Estimates, from a fitted model

Columns: ML-estimated formation enthalpy [eV per atom]; ML-estimated linear thermal expansion coefficient [10⁻⁶/K]; ML-estimated hardness [GPa]
Na$_2$YbEuO$_4$ -2.94 12.8 5.6
RbCoBr$_3$ -1.28 30.3 0.78
K$_2$O$_3$ -1.09 34.8 1.4
H2Ni 0.01 15.5 4.7
Mn3N1.755O0.195 -0.51 13.6 9
Sr$_8$P$_2$O$_{13}$ -3.23 13.2 5.7
LaOScSe2 -2.73 12.3 3.9
Ge$_3$O$_2$ -1.01 13.5 5.1
Rb$_4$Mg$_2$Ti$_2$NCl$_{13}$ -2.04 26.2 1.5
Hf3Al6SnRh2 -0.72 10.3 7.4
La$_3$ErOF$_{10}$ -4.38 14.1 3.7
Cs$_2$MoF$_6$ -2.94 25.8 2.1
CsMnGaTe3 -0.77 21.0 1.3
Tb$_2$Te$_3$ (terbium(III) telluride) -1.60 13.3 2.1
Ni$_3$NS$_{0.3564}$O$_{0.0396}$ -0.10 12.8 5.1
PrGaH$_6$ -0.23 17.6 3.8
HfN$_2$ (hafnium dinitride) -1.31 5.6 26
Na$_2$Nd$_4$O$_7$ -3.23 13.9 6.1
K6BeO4 -1.67 25.3 1.9
MgO$_2$ (magnesium peroxide) -2.08 10.4 9
TiAsO$_3$F -2.48 18.4 3.4
Pnma CsMgH3 -0.34 22.8 2.2
K$_2$O$_8$Os$_2$W -1.70 13.4 6.7
Al$_2$CoI -0.45 15.8 4.3
Ba$_3$Ho$_4$S$_9$ -2.42 11.0 2.8
TlIn -0.03 31.6 0.20
K$_4$Yb$_3$As$_3$IrO$_{16}$ -2.36 11.2 5.3
Cr$_3$Al -0.15 11.0 9
BiRh$_3$ (Fm$\bar{3}$m, No. 225) -0.08 11.2 2.3
ErBrO -3.28 16.7 2.7
LiS$_3$ -0.59 31.5 1.4
AlCo$_3$ -0.25 12.0 3.1